Estimates, from a fitted model

Columns: ML-estimated band-gap energy [eV]; ML-estimated Debye temperature Θ_D [K]
GdP3 (P63/mmc) is 0.80 323
Al0.17In0.83As is 0.76 256
Sr3MgRuO6 is 1.02 419
CoI2.97Br0.03O9 is 3.01 249
Ag2S0.9Se0.1 is 1.03 146
K2AgTbI6 is 2.99 118
Zn3S0.8Se0.2Te2 is 2.27 248
Cs3Al3AgSb7O24 is 3.23 388